Neural-network predictions for real and hypothetical materials:

formula & theory & intergranular segregation free energy [eV] \\
\hline
Ga in Cu at 500 K & ML-DFT (r2SCAN) & -0.23 \\
As solute in Ni at 900 K & ML-DFT (r2SCAN) & -0.61 \\
Tc solute in Ag at 600 K & ML-DFT (r2SCAN) & -0.04 \\
In in Ti at 550 K & ML-DFT (r2SCAN) & -0.23 \\
Y solute in Mo at 400 K & ML-DFT (r2SCAN) & -1.46 \\
Ga solute in Ru at 600 K & ML-DFT (r2SCAN) & -0.53 \\
Se solute in Co at 450 K & ML-DFT (r2SCAN) & -0.82 \\
In solute in Al at 450 K & ML-DFT (r2SCAN) & -0.52 \\